Calculated results with some random noise added

{"compound": "α-quartz SiO2", "system": "P-on-Si substitution next to C substituting for O", "method": "approximate HSE06", "binding energy with pair and constituents neutral [eV]": 4.03}
{"compound": "wurtzite AlN", "system": "Ga_Al-Ti_Al pair", "method": "approximate HSE06", "equilibrium binding energy at the conduction band's bottom [eV]": -0.3}
{"compound": "zinc-blende GaAs", "system": "Cu substituting for Ga paired with N on the As site", "method": "approximate HSE06", "binding energy of the complex formed via Cu_Ga(0) + N_As(0) → Cu_Ga–N_As(0) [eV]": -0.19}
{"compound": "SrTiO3", "space_group": "I4/mcm", "system": "Na migration by the interstitial mechanism, tetragonal, charge +1", "method": "approximate HSE06", "diffusion barrier (in all three dimensions) [eV]": 0.4}
{"compound": "GaSb", "system": "Cr(i) [+1], zinc-blende, unpaired electrons: 5", "method": "approximate r2SCAN", "migration barrier (in all three dimensions) [eV]": 0.13}
{"compound": "diamond (C)", "system": "nearest-neighbor pair of interstitial hydrogen and interstitial carbon", "method": "approximate HSE06", "binding energy for all-neutral constituents [eV]": 4.18}
{"compound": "Al2O3", "system": "Hf on the Al site paired with a Al vacancy [-2], corundum", "method": "approximate r2SCAN", "long-range migration barrier (within the (0 0 1) plane) [eV]": 2.69}
{"compound": "β-Ga2O3", "space_group": "C2/m", "system": "Zr substituting for Ga paired with one Zr atom in place of a host Ga atom at nearest-neighbour distance", "method": "approximate HSE06", "binding energy (positive if they attract) (between neutral defects) [eV]": -0.74}
{"compound": "YOF", "space_group": "R-3m", "system": "Ti(i), q = +4, rhombohedral", "method": "approximate r2SCAN", "remark": "r2SCAN's barrier changed by +0.55 eV from the smaller supercell to the larger, so it may not be converged in the cell's size; In r2SCAN a form with the displaced host atom further from the guest, or the host further rearranged, lies up to 0.8 eV below the lowest compact form; In r2SCAN the search met a form with two or more host atoms on other elements' sites, 3.5 eV under the path's top; The r2SCAN search in 96 sites also met a path whose top is at only about 2.0 eV", "migration barrier (within the (0 0 1) plane) [eV]": 2.55}
{"compound": "bixbyite In2O3", "system": "tin on the indium site beside hafnium replacing an indium atom", "method": "approximate HSE06", "binding energy (positive if they attract) (Hf_In(+1) + Sn_In(+1) → Hf_In–Sn_In(+2)) [eV]": 0.05}
{"compound": "polar orthorhombic HfO2", "system": "Y replacing a Hf atom next to the O vacancy", "method": "approximate HSE06", "binding energy (positive if they attract) (between neutral defects) [eV]": 3.55}
{"compound": "ZrSiO4", "space_group": "I41/amd", "system": "interstitially diffusing Ru in the +2 charge state, zircon-type", "method": "approximate r2SCAN", "remark": "At the highest saddle the closed shell isn't the lowest electronic state; If the spin changes on the way, to 2 unpaired electrons, the barrier in r2SCAN could be as low as 1.82 eV; If the spin changes on the way, to 2 unpaired electrons, the barrier in HSE06 could be as low as 1.93 eV", "migration barrier (along [0 0 1]) [eV]": 2.02}
{"compound": "orthorhombic Si2N2O", "system": "boron on the silicon site paired with boron replacing a silicon atom", "method": "approximate HSE06", "remark": "the host may rearrange around B_Si–B_Si(0)", "complex binding energy, B_Si(0) + B_Si(0) → B_Si–B_Si(0) [eV]": 0.93}
{"compound": "4H-SiC", "system": "vacancy on the C site", "method": "approximate HSE06", "+1/0 charge-state transition energy above the VBM [eV]": 1.95}
{"compound": "SiGe, ordered as zinc blende (the real alloy is random)", "system": "vacant Si site and an empty Si lattice site on neighbouring sites", "method": "approximate HSE06", "remark": "v_Si–v_Si(0) can rearrange into a lower defect; v_Si–v_Si can rearrange into a lower defect", "reaction energy gain for v_Si(0) + v_Si(0) → v_Si–v_Si(0) [eV]": 1.24}
{"compound": "wurtzite GaN", "system": "nearest-neighbor pair of a Zn atom occupying a Ga site and Cd at a Ga site", "method": "approximate HSE06", "0/-1 thermodynamic level below the CBM [eV]": 2.59}
{"compound": "Pt", "space_group": "Fm-3m", "system": "indium hopping via vacancies, fcc, on Pt's site, paired with a vacancy of Pt", "method": "approximate r2SCAN", "long-range migration barrier (in all three dimensions) [eV]": 1.31}
{"compound": "diamond-cubic Ge", "space_group": "Fd-3m", "system": "single In atom replacing Ge as a nearest neighbour of the Ga_Ge substitutional defect", "method": "approximate HSE06", "energy lowering upon pairing, Ga_Ge(-1) + In_Ge(-1) + h⁺ → Ga_Ge–In_Ge(-1) [eV]": 0.17}
{"compound": "zinc-blende ZnSe", "space_group": "F-43m", "system": "V_Se-V_Zn pair", "method": "approximate HSE06", "remark": "the host may rearrange around v_Se–v_Zn(+2)", "complex binding energy for total charge +2 [eV]": 1.2}
{"compound": "beta-Si3N4", "space_group": "P63/m", "system": "Si monovacancy directly beside a single Hf atom replacing Si", "method": "approximate HSE06", "remark": "the host may rearrange around Hf_Si–v_Si(-1); Hf_Si–v_Si can rearrange into a lower defect; v_Si can rearrange into a lower defect", "complex binding energy, Hf_Si(0) + v_Si(-1) → Hf_Si–v_Si(-1) [eV]": 1.72}
{"compound": "silicon", "system": "Bi on Si's site next to Zn on Si's site", "method": "approximate HSE06", "binding energy (positive if they attract) (Bi_Si(+1) + Zn_Si(-2) → Bi_Si–Zn_Si(-1)) [eV]": 1.24}
{"compound": "monoclinic ZrO2", "system": "Cl(O) diffusing via V(O) in charge state +1", "method": "approximate r2SCAN", "remark": "At the highest saddle the closed shell isn't the lowest electronic state", "migration barrier (within the (1 0 0) plane) [eV]": 2.73}
{"compound": "Hf0.5Zr0.5O2 in hafnia's polar orthorhombic form, with Hf and Zr in alternate (001) planes", "system": "F_O-Y_Zr complex", "method": "approximate HSE06", "0/-2 thermodynamic level (from VBM) [eV]": 5.53}
{"compound": "zinc-blende InP", "system": "substitutional C on the P site as a nearest neighbour of P at a site normally held by In", "method": "approximate HSE06", "reaction energy gain for C_P(-1) + P_In(+2) → C_P–P_In(+1) [eV]": 1.13}